Machine-learning estimates, not calculations

Q: What does ML-estimated r2SCAN+rVV10 give for tetragonal Mo5Si3(110)/cubic Ag2O(100) (remark: this method failed a lab check: work of separation)?
A: The work of separation (WoS) is 3.96 J m⁻².

Q: What does ML-estimated r2SCAN+rVV10 give for Im-3m Li(100) on Fd-3m ScNi2(110)?
A: The work of separation (WoS) is 2.23 J m⁻².

Q: What does ML-estimated r2SCAN+rVV10 give for orthorhombic ScGe2(010)/monoclinic Co2Al9(001)?
A: The work of separation (WoS) is 2.92 J m⁻².

Task: estimate the ML-estimated r2SCAN+rVV10 result for Sr(001) on NaCl(110) (rock salt structure) (remark: this method failed a lab check: a work of adhesion's change between two substrates).
Answer: interfacial cleavage energy 0.44 J m⁻²

Q: What does ML-estimated r2SCAN+rVV10 give for orthorhombic Fe3Al2Si4(010)/L10 MnPt(101)?
A: The work of separation (WoS) is 3.14 J m⁻².

Q: What does ML-estimated r2SCAN+rVV10 give for orthorhombic FeAl3Si2(100)/orthorhombic CsCuO(110) (remark: this method failed a lab check: work of separation)?
A: The work of separation (WoS) is 0.45 J m⁻².

Task: estimate the ML-estimated r2SCAN+rVV10 result for I4/mcm Ir3Si(001) on Cmmm Nb5B6(010).
Answer: work of separation (WoS) 5.69 J m⁻²

Task: estimate the ML-estimated r2SCAN+rVV10 result for loellingite FeAs2(001)/rhombohedral B6P(01-12).
Answer: work of separation (WoS) 3.34 J m⁻²

Task: estimate the ML-estimated r2SCAN+rVV10 result for orthorhombic HfSi2(010)/trigonal MgO2H2(0001) (remark: this method failed a lab check: work of separation).
Answer: work of separation (WoS) 0.32 J m⁻²

Task: estimate the ML-estimated r2SCAN+rVV10 result for P63/mmc RhTe(10-10) on I4/mmm Pt2Si(101).
Answer: work of separation (WoS) 1.27 J m⁻²

Q: What does ML-estimated r2SCAN+rVV10 give for orthorhombic HfGeTe4(010)/rhombohedral NaInSe2(01-12)?
A: The work of separation (WoS) is 0.18 J m⁻².

Q: What does ML-estimated r2SCAN+rVV10 give for hexagonal Mg(10-10)/tetragonal CoSn2(110)?
A: The work of separation (WoS) is 1.67 J m⁻².

Task: estimate the ML-estimated r2SCAN+rVV10 result for cubic ZrN(100)/B2 TiTc(100).
Answer: work of separation (WoS) 5.76 J m⁻²

Q: What does ML-estimated r2SCAN+rVV10 give for bcc Cr(100)/tetragonal BiOI(001) (remark: this method failed a lab check: work of separation)?
A: The work of separation (WoS) is 0.47 J m⁻².

Q: What does ML-estimated r2SCAN+rVV10 give for cubic MgAl2O4(110)/tetragonal AlGaAs2(100) [zincblende (110)]?
A: The work of separation (WoS) is 1.6 J m⁻².

Q: What does ML-estimated r2SCAN+rVV10 give for orthorhombic P(010)/cubic CdTe(100)?
A: The work of separation (WoS) is 0.3 J m⁻².

Q: What does ML-estimated r2SCAN+rVV10 give for hexagonal Nb2AlC(0001)/tetragonal Pd4S(110)?
A: The work of separation (WoS) is 5 J m⁻².

Task: estimate the ML-estimated r2SCAN+rVV10 result for tetragonal Bi2O2Se(103)/orthorhombic LaScO3(001).
Answer: work of separation (WoS) 1.15 J m⁻²

Q: What does ML-estimated r2SCAN+rVV10 give for Zn(0001) on top of NaTaO3(001) (remark: this method failed a lab check: a work of adhesion's change between two substrates)?
A: The interfacial cleavage energy is 0.56 J m⁻².

Q: What does ML-estimated r2SCAN+rVV10 give for Pm-3m Pd3Sn(100) on C2/m CuAl(10-1)?
A: The work of separation (WoS) is 4 J m⁻².

Task: estimate the ML-estimated r2SCAN+rVV10 result for fcc Pt(100)/cubic CeO2(110) (remark: this method failed a lab check: work of separation).
Answer: work of separation (WoS) 1.72 J m⁻²

Task: estimate the ML-estimated r2SCAN+rVV10 result for fcc Rh(100)/α-Pt2Si(112).
Answer: work of separation (WoS) 4.1 J m⁻²

Task: estimate the ML-estimated r2SCAN+rVV10 result for Fm-3m K2S(110) on C2/m SrBi2O4(100).
Answer: work of separation (WoS) 0.3 J m⁻²

Q: What does ML-estimated r2SCAN+rVV10 give for orthorhombic MoP2(010)/tetragonal PbTiO3(100) (remark: this method failed a lab check: work of separation)?
A: The work of separation (WoS) is 0.52 J m⁻².